Q: What does ML-r2SCAN meta-GGA give for the Y_Sr + Sr_Y antisite pair in SrYBO4 [P2_1, no. 4] (charge: 0)?
A: The energy cost of swapping two nearby atoms is 0.71 eV.

Task: estimate the ML-r2SCAN meta-GGA result for the Ru_O + O_Ru antisite pair in RuO2 [Pnnm, no. 58] (charge: 0).
Answer: energy cost of swapping two nearby atoms 8.29 eV